Neural-network predictions for real and hypothetical materials.

Task: estimate the ML-HSE06+SOC result for the interface of CdSe0.1875Te0.8125 with Zn0.0625Mg0.9375Te, pseudomorphic on CdTe(110) (remark: this method failed a lab check).
Answer: hole barrier from the first layer into the second 0.54 eV

Task: estimate the ML-r2SCAN+rVV10 with HSE06 band edges result for a trigonal NiTe2(0001)/monoclinic B4C(010) stack (remark: this method failed a lab check).
Answer: electron barrier 2.09 eV

Task: estimate the ML-r2SCAN result for the (100) face of KBiTe2 in Fd-3m, No. 227.
Answer: ionization energy 4.82 eV

Task: estimate the ML-DD-RSH-CAM with spin-orbit coupling result for Lu2Si2O7 in Fd-3m, No. 227.
Answer: estimated band gap 8.08 eV